Estimated by a model fitted to DFT

Crystal  Theory  Remark  Ideal work of separation [J m-2]
La2Hf2O7(110) covered by K3AuO(110)  ML-predicted r²SCAN+rVV10  -  0.9
TaB(111) covered by In(101)  ML-predicted r²SCAN+rVV10  -  2.4
Pmmn RuB2(110) on F-43m NdPdBi(110)  ML-predicted r²SCAN+rVV10  this method failed a lab check: work of separation  2.3
Ir2Si(001) covered by Ir2P(111)  ML-predicted r²SCAN+rVV10  -  3.5
ThNi2(10-10) covered by BaMoO3(110)  ML-predicted r²SCAN+rVV10  -  2.3
NdPt2(110) covered by Cu15Si4(110)  ML-predicted r²SCAN+rVV10  -  3.1
CaF2(110) covered by ScSi(010)  ML-predicted r²SCAN+rVV10  this method failed a lab check: work of separation  1.2
Pm(0001) covered by SrSn(111)  ML-predicted r²SCAN+rVV10  -  1.5
F-43m ScPdSb(110) on Pnma MgB4(101)  ML-predicted r²SCAN+rVV10  -  1.9
Pm-3m BaNbO3(100) on Pm-3m BaSnO3(100)  ML-predicted r²SCAN+rVV10  this method failed a lab check: work of separation  3.2
Pm-3m NbO(100) on R-3m Bi(01-12)  ML-predicted r²SCAN+rVV10  -  2.1
K3Sb(0001) covered by LaPb3(111)  ML-predicted r²SCAN+rVV10  this method failed a lab check: work of separation  0.4
P6/mmm MgB2(10-10) on I41/amd HfSiO4(110)  ML-predicted r²SCAN+rVV10  this method failed a lab check: work of separation  1.8
KMgH3(110) covered by CdSnP2(110)  ML-predicted r²SCAN+rVV10  -  1
Cu3TaTe4(110) covered by BaBiO3(10-1)  ML-predicted r²SCAN+rVV10  -  0.9
Ir3Si(001) covered by YPd3(110)  ML-predicted r²SCAN+rVV10  -  3.8
TbAsO4(100) covered by FePt(101)  ML-predicted r²SCAN+rVV10  this method failed a lab check: work of separation  1
CaSO4(100) covered by cubic ZrO2(111)  ML-predicted r²SCAN+rVV10  -  0.8
K3OI(100) covered by BeAl2O4(101)  ML-predicted r²SCAN+rVV10  -  1.9
Fm-3m Rb2O(110) on Ibam Ba2ZnAs2(010)  ML-predicted r²SCAN+rVV10  -  0.6
LaTe(100) covered by PtSn2(111)  ML-predicted r²SCAN+rVV10  -  1.2
Si(110) covered by RuO2(100)  ML-predicted r²SCAN+rVV10  this method failed a lab check: work of separation  3.8
AgScSe2(10-12) covered by α-W(100)  ML-predicted r²SCAN+rVV10  this method failed a lab check: work of separation  2.4
YCuS2(100) covered by TiB(101)  ML-predicted r²SCAN+rVV10  this method failed a lab check: work of separation  1.9
KHgF3(100) covered by MgB2(10-11)  ML-predicted r²SCAN+rVV10  this method failed a lab check: work of separation  3.5
Ni(111) on Pb-ended PbTiO3(100) (tetragonal perovskite structure)  ML-predicted r²SCAN+rVV10  this method failed a lab check: a work of adhesion's change between two substrates  1.1
Cmcm ZrGe2(001) on P4/mmm NbRu(101)  ML-predicted r²SCAN+rVV10  -  3.7
LuMg(100) covered by TaN(10-10) (P-6m2)  ML-predicted r²SCAN+rVV10  -  3.1
P63/mmc Tc(10-10) on P-3m1 MgCl2(0001)  ML-predicted r²SCAN+rVV10  this method failed a lab check: work of separation  0.3
LaSF(001) covered by Hf5Te4(110)  ML-predicted r²SCAN+rVV10  this method failed a lab check: work of separation  0.7
Fm-3m ZrN(100) on Pnma BiCuS2(001)  ML-predicted r²SCAN+rVV10  this method failed a lab check: work of separation  1.6
LaOBr(001) covered by HfC(100)  ML-predicted r²SCAN+rVV10  this method failed a lab check: work of separation  0.3